Predictions of a model fitted to DFT for known or invented materials:

According to ML-DFT-r2SCAN, U$_{24}$Co$_{7}$Ru$_{14}$RhW$_{2}$ [Pmma, #51] has an estimated band-gap energy of 0.0 eV. At the ML-DFT-r2SCAN level, the (Si_Mg + Mg_Si) defect complex in CaMg$_{15}$Si$_{8}$ [Pm, #6] (charge: 0) shows a formation energy of a close antisite pair of 1.9 eV. According to ML-DFT-r2SCAN, a (10$\bar{1}$) slab of N$_{12}$MoO$_{33}$ [C2, #5] has a valence band maximum below the vacuum level of 8.2 eV. According to ML-DFT-r2SCAN, a (111) slab of ScCuB$_{4}$ [Pbam, #55] has a γ$_{surf}$ of 2.1 J/m2. According to ML-DFT-r2SCAN, a (116) slab of Fe$_{8}$C$_{3}$In [I4/mmm, #139] has a WF of 4.4 eV. At the ML-r2SCAN+rVV10 with HSE06 band edges level, Pd(001) on Sc2O3(110) (bixbyite structure) shows an n-type Schottky barrier of 2.9 eV. According to ML-r2SCAN+rVV10 with HSE06 band edges, monoclinic Sb$_{2}$AsS$_{2}$ (20$\bar{1}$) with a tetragonal ZnP$_{2}$ (001) overlayer has a valence-band offset (ZnP$_{2}$ minus Sb$_{2}$AsS$_{2}$) of -0.6 eV. According to ML-r2SCAN with hybrid band edges, the amorphous Ti$_{0.7}$Hf$_{0.3}$O$_{1.3}$/GaN heterojunction (remark: a learned potential made the glass; this method failed a lab check) has an electron barrier height of 0.7 eV. According to ML-DFT-r2SCAN, Ba$_{3}$SnO$_{5}$ [I4/mcm, #140] has an effective mass of electrons of 0.5 mₑ. According to ML-DFT-r2SCAN, Cs2SrGeO4 [P21/c] (remark: without LO-TO splitting) has a highest phonon wavenumber at q = 0 (without LO–TO splitting) of 751 1/cm. According to ML-r2SCAN and r2SCAN+rVV10, Ca2ZnSbAs [P21/m] has a low-frequency dielectric constant of 18. According to ML-r2SCAN+rVV10, amorphous 37.9Bi$_{2}$O$_{3}$–48.3GeO$_{2}$–13.8TeO$_{2}$ (mol%) (remark: a learned potential made the glass) has an E of 50 GPa. At the ML-r2SCAN with HSE06 band edges level, the interface between YS and CdZnTe$_{2}$ (110) (remark: this method failed a lab check) shows an n-type Schottky barrier of 0.5 eV. At the ML-r2SCAN, from the Fermi surface level, Zr$_{5}$Ti$_{15}$Al$_{4}$ [P$\bar{6}$2m, #189] shows a ⟨ω$_{p}$⟩ of 1.8 eV. According to ML-r2SCAN with HSE06 band edges, a Mo antisite on the S site in Na$_{4}$La$_{2}$Mo$_{18}$S$_{27}$ [P$\bar{1}$, #2] (remark: further charges may be stable) has a (0/+) donor level above the valence band of 0.7 eV. According to ML-r2SCAN with HSE06 band edges, the interface between CaAg and Si (001), with Ge segregation (remark: this method failed a lab check) has an n-type Schottky barrier of 0.2 eV. According to ML-r2SCAN+rVV10, a (130) slab of Rh$_{3}$Te$_{2}$S [Cmcm, #63] has a WF of 4.8 eV. According to ML-DFT-r2SCAN, C$_{3}$H [R$\bar{3}$m, #166] has an effective hole mass of 0.9 mₑ. According to ML-DFT-r2SCAN, the (111) surface of Ca2Nb4Sn5O12 [P4/nmm] has a γ$_{surf}$ of 0.8 J/m2. According to ML-r2SCAN+U, a neutral O vacancy in CaLaFeVO6 [Pc] (O-rich) has a ΔE$_{f}$ of 4.2 eV. According to ML-r2SCAN+rVV10, Pb$_{9}$Sn$_{3}$O$_{2}$ [P4/mmm, #123] has a bulk modulus of 44 GPa. According to ML-DFT-r2SCAN, CaZrN$_{2}$ [R$\bar{3}$m, #166] (at a temperature of 300 K) has a k$_{L}$ (no isotope scattering) of 13 W/m-K. According to ML-r2SCAN+rVV10, a-Ga$_{15}$Se$_{85}$ (remark: a learned potential made the glass) has an energy of formation from the elements of -0.1 eV/atom. At the ML-r2SCAN+rVV10 level, SrPbSn [P2/m] shows an estimated band-gap energy of 0.0 eV.